Estimated by a model fitted to DFT

ML-HSE06 predicts that As on Ge's site next to interstitial C in diamond-cubic Ge (Fd-3m) (remark: shallow levels aren't counted) has an ε(0/-) − E_v of 0.61 eV.

ML-predicted HSE06 gives Si migration by the interstitial mechanism in CdTe (F-43m) (zinc-blende, charge -2) a migration barrier of 0.85 eV.

estimated HSE06 predicts that a complex of an iron interstitial defect and antimony on the beryllium site in wurtzite beryllium oxide (remark: shallow levels aren't counted) has an ε(2+/+) − E_v of 4.32 eV.

ML-estimated r2SCAN gives interstitial chromium diffusion in disilicon dinitride oxide (Si2N2O) (Cmc21) (orthorhombic, neutral charge state) a migration barrier of 0.46 eV.